Output of a DFT surrogate for possibly hypothetical materials (not first-principles results).

We ran ML-r2SCAN with HSE06 band edges on SiGe(110) contacted by Y3Si5 (remark: this method failed a lab check) and found that its n-type barrier height is 0.67 eV.
We ran ML-r2SCAN with HSE06 band edges on c-BN(001) contacted by Ag (remark: this method failed a lab check) and found that its n-type barrier height is 3.06 eV.
We ran ML-r2SCAN with HSE06 band edges on SiGe(110) contacted by Pd5In3 (remark: this method failed a lab check) and found that its n-type barrier height is 0.75 eV.
When AlGaSb2(001) contacted by TaPt3 is calculated with ML-r2SCAN with HSE06 band edges (remark: this method failed a lab check), the n-type barrier height is 0.53 eV.
We ran ML-r2SCAN with HSE06 band edges on ZnO(000-1) contacted by Nb3Ga (remark: this method failed a lab check) and found that its n-type barrier height is 0.10 eV.
We ran ML-r2SCAN with HSE06 band edges on ScSi on Ga2AsP(110) (remark: this method failed a lab check) and found that its n-type barrier height is 0.92 eV.
We ran ML-r2SCAN with HSE06 band edges on GaAs(001) contacted by HfAl3 (remark: this method failed a lab check) and found that its n-type barrier height is 0.45 eV.
When c-BN(110) contacted by ZrNi2Ga is calculated with ML-r2SCAN with HSE06 band edges (remark: this method failed a lab check), the n-type barrier height is 2.83 eV.